Estimates for ideal, clean interfaces

In(101) on V2O5(001) (shcherbinaite type) by ML-estimated r2SCAN+rVV10 (remark: this method failed a lab check: a work of adhesion's change between two substrates) → work of separation 0.85 J/m²
film of cubic CdSe(100) on NaCl(100) by ML-estimated r2SCAN+rVV10 → work of separation 0.26 J/m²
film of Ca4P2O(001) on K2PtCl4(001) by ML-estimated r2SCAN+rVV10 → work of separation 0.32 J/m²
film of Cu(100) on LaPt2(111) by ML-estimated r2SCAN+rVV10 → work of separation 2.83 J/m²
film of AlB2-type YSi2(10-10) on Mo(100) by ML-estimated r2SCAN+rVV10 → work of separation 4.53 J/m²
film of YPt3(100) on GaAs(110) by ML-estimated r2SCAN+rVV10 (remark: this method failed a lab check: work of separation) → work of separation 3 J/m²
Pd(001) on MoB(112) (α-MoB type) by ML-estimated r2SCAN+rVV10 (remark: this method has passed no lab check, and failed one on pairs that react) → work of separation 4.12 J/m²
Fm-3m Au(100) on R-3m Bi2Se3(0001) by ML-estimated r2SCAN+rVV10 (remark: this method failed a lab check: work of separation) → work of separation 0.81 J/m²
film of YPt3(110) on HoHg(110) by ML-estimated r2SCAN+rVV10 → work of separation 3.75 J/m²
P42/nmc HfO2(101) on P-62m CaAgAs(10-10) by ML-estimated r2SCAN+rVV10 → work of separation 1.27 J/m²
film of ZnSe(100) on MgO(100) by ML-estimated r2SCAN+rVV10 → work of separation 0.67 J/m²
film of CaAgP(10-10) on BaTe(100) by ML-estimated r2SCAN+rVV10 → work of separation 0.81 J/m²
film of TmNiSb(100) on TiO2(100) [P4_2/mnm] by ML-estimated r2SCAN+rVV10 → work of separation 1.48 J/m²
P42/mnm IrO2(110) on R-3m CsICl2(01-12) by ML-estimated r2SCAN+rVV10 (remark: this method failed a lab check: work of separation) → work of separation 1.29 J/m²
Im-3m W(110) on Fddd BaAu2P4(001) by ML-estimated r2SCAN+rVV10 (remark: this method failed a lab check: work of separation) → work of separation 3.62 J/m²
film of AlB2(10-11) on CrO2(110) by ML-estimated r2SCAN+rVV10 → work of separation 2.82 J/m²